Estimates only: a machine-learned model predicted what each named method would give, and no value below is a calculation or measurement. Some random noise has been added.

When the interface between Cr (110) and Ta2C (01-12) (anti-CdI2 type) containing a sheet density of 5.9e14 H atoms per cm² (remark: this method has passed no lab check, and failed one on pairs that react) is treated with surrogate r²SCAN+rVV10, the relaxed interfacial work of separation is about 3.2 J m-2.
Our surrogate r2SCAN meta-GGA estimate of the relaxed work of separation (impurity left on the energetically preferred surface) for TiN (110) (rock salt type) coated with Ag (001), with O impurities at 4.0e14 cm⁻² at the boundary (remark: not checked against measurements) is 0.9 J m-2.
The relaxed work of separation (cost per unit area of detaching the film, with the impurity on the more favourable face) obtained with surrogate r2SCAN meta-GGA for the Pd (001)/W-terminated W2B (001) (CuAl2 type) boundary decorated with N at 13.0 atoms per nm² (remark: not checked against measurements) is 1.7 J m-2.
Result for the Sn (100)/ZnWO4 (010) (wolframite type) interface after the addition of F at a coverage of 0.20 ML (remark: this method failed a lab check: a work of adhesion's change between two substrates), surrogate r²SCAN+rVV10 level, relaxed work of separation (cost per unit area of detaching the film, with the impurity on the more favourable face): about 0.4 J m-2.
Question: For Ni (111) on TaN (001) (rock salt structure) with S at 0.39 monolayer coverage between them (remark: this method has passed no lab check, and failed one on pairs that react), what is the relaxed adhesion energy (work per area to split the interface, minimized over which surface keeps the impurity) in surrogate r²SCAN+rVV10? Answer: about 1.9 J m-2.
If you need the work of separation for the Os (0001)/B-terminated TiB2 (0001) (aluminium diboride type) junction incorporating N at a coverage of 1/3 ML (remark: this method has passed no lab check, and failed one on pairs that react), surrogate r²SCAN+rVV10 gives 2.9 J m-2.
The predicted relaxed separation energy per unit area for W (110)/IrO2 (100) (rutile type) with a sheet density of 1.4e15 S atoms per cm² between film and substrate (remark: this method has passed no lab check, and failed one on pairs that react), using surrogate r²SCAN+rVV10, is about 1.0 J m-2.
We consider Sn (100)/ReB2 (11-20) (rhenium diboride type) with an amount of Si equivalent to 1.17 ML between film and substrate (remark: not checked against measurements), for which the surrogate r2SCAN meta-GGA relaxed work of adhesion is about 0.9 J m-2.
If you need the relaxed separation work (lower of the values for leaving the impurity on the film or on the substrate) for MoB2 (01-12) (rhombohedral MoB2 type) coated with CoAl (110), with 1.2e15 atoms/cm² of H at the boundary (remark: this method has passed no lab check, and failed one on pairs that react), surrogate r²SCAN+rVV10 gives 2.5 J m-2.
For reference, the surrogate r²SCAN+rVV10 impurity-modified work of separation for the Ta (110)/Nb2O5 (111) (B-type pentoxide type) junction incorporating Cl at a coverage of 0.54 ML (remark: this method failed a lab check: a work of adhesion's change between two substrates) is 0.6 J m-2.
The short answer is that the surrogate r2SCAN meta-GGA work of separation for the interface between Ta (110) and Sc2O3 (110) (bixbyite type) containing B at a coverage of 0.89 ML (remark: not checked against measurements) is about 1.62 J m-2.
The short answer is that the surrogate r²SCAN+rVV10 relaxed work of separation (cost per unit area of detaching the film, with the impurity on the more favourable face) for the CuAu (101)/MoB (112) (α-MoB type) stack with B at 1/2 monolayer coverage between the layers (remark: this method has passed no lab check, and failed one on pairs that react) is about 2.87 J m-2.
For B-terminated Mo2B (001) (CuAl2 type) covered first with 6.5e14 atoms/cm² of N and then with W (110) (remark: this method has passed no lab check, and failed one on pairs that react), surrogate r²SCAN+rVV10 gives the work of separation (relaxed, with the impurity staying on whichever surface gives the lower energy) as 3.4 J m-2.
What does surrogate r2SCAN meta-GGA give for the relaxed work of adhesion of an interface holding F at an areal density of 13.4 nm^-2 between Mg (0001) and LaB6 (111) (calcium hexaboride type) (remark: not checked against measurements)? 0.4 J m-2.
For Cd (0001) on SiC (110) (zinc blende structure) with 1 ML of Zr between them (remark: not checked against measurements), we find the surrogate r2SCAN meta-GGA impurity-modified work of separation to be 2.41 J m-2.
Result for Os (0001) on B-terminated NbB2 (0001) (aluminium diboride type) with 10.3 C atoms per square nanometre trapped beneath the film (remark: this method has passed no lab check, and failed one on pairs that react), surrogate r²SCAN+rVV10 level, separation energy per unit area (after relaxation, impurity kept on the side that minimizes the energy): 3.33 J m-2.
For the separation energy per unit area (after relaxation, impurity kept on the side that minimizes the energy) for a layer of TiN (001) on a substrate of NbB (010) (CrB type) with 1/3 ML of N sandwiched between them (remark: not checked against measurements), the surrogate r2SCAN meta-GGA value is about 0.59 J m-2.
In the case of ZrO2-terminated BaZrO3 (001) (cubic perovskite type) covered first with an amount of N equivalent to 0.71 ML and then with TiAl (101) (remark: this method failed a lab check: a work of adhesion's change between two substrates), the work of separation (relaxed, with the impurity staying on whichever surface gives the lower energy) from surrogate r²SCAN+rVV10 is 1.5 J m-2.
